Machine-learning estimates, not calculations

According to ML-hybrid DFT (HSE06), Al on C's site next to interstitial Cl in 4H-SiC (P63mc) has a binding energy Eb (Al_C⁻ + Clᵢ⁺ ⇌ (Al_C–Clᵢ)⁰, > 0 is attractive) of 1.25 eV.

At the ML-DFT (r2SCAN) level, Ta-vacancy-assisted migration of Ta-site Sn in rock-salt TaC shows a migration barrier of 4.81 eV.